Estimates from a network trained on simulations for known or invented materials.

When RbAsSeO<sub>6</sub> (space group P312) is calculated with ML-r2SCAN, the hole mass is 11 m_e.
When Sn<sub>3</sub>IrF<sub>3</sub> (space group Im-3) is calculated with ML-r2SCAN+rVV10, the hole mass is 1.0 m_e.
We ran ML-r2SCAN on CaSnTiO5 (space group C2/c) and found that its hole mass is 2.8 m_e.
When MnPd2F6 (space group C2/m) is calculated with ML-r2SCAN+U, the hole mass is 4 m_e.
When LiTaS<sub>2</sub> (space group P6<sub>3</sub>/mmc) is calculated with ML-r2SCAN, the hole mass is 0.6 m_e.
When HgWF<sub>6</sub> (space group C2/m) is calculated with ML-r2SCAN+U, the hole mass is 2.1 m_e.
When C4H4BrCuO4PN (space group P21/c) is calculated with ML-r2SCAN+rVV10, the hole mass is 7 m_e.
When Sn<sub>20</sub>H<sub>34</sub>N<sub>4</sub>O<sub>4</sub>S<sub>2</sub> (space group P-1) is calculated with ML-r2SCAN+rVV10, the hole mass is 1.7 m_e.
When Rb<sub>7</sub>O<sub>2</sub>Br<sub>3</sub> (space group I4/mmm) is calculated with ML-r2SCAN+rVV10, the hole mass is 1.5 m_e.
When Y6UBr10 (space group P-1) is calculated with ML-r2SCAN+rVV10, the hole mass is 3.2 m_e.
When P9H6Nb3O9 (space group P21/m) is calculated with ML-r2SCAN+rVV10, the hole mass is 0.9 m_e.
When CaMnO<sub>2</sub>Br (space group C2/m) is calculated with ML-r2SCAN+U, the hole mass is 5 m_e.